Estimated by a model fitted to DFT

1. cubic CsPbF₃(110)/cubic BeS(110) stack: ML-estimated r2SCAN+rVV10 work of separation (WoS) 0.9 J m-2
2. fcc Cu(111)/tetragonal Ca₂ZnN₂(001) stack: ML-estimated r2SCAN+rVV10 (remark: this method failed a lab check: work of separation) work of separation (WoS) 1.18 J m-2
3. orthorhombic Zr₃AlN(001)/orthorhombic Cs₂S₃(110) stack: ML-estimated r2SCAN+rVV10 (remark: this method failed a lab check: work of separation) work of separation (WoS) 1.58 J m-2
4. cubic RuAl(111)/trigonal CaMg₂Sb₂(10-11) stack: ML-estimated r2SCAN+rVV10 (remark: this method failed a lab check: work of separation) work of separation (WoS) 2.44 J m-2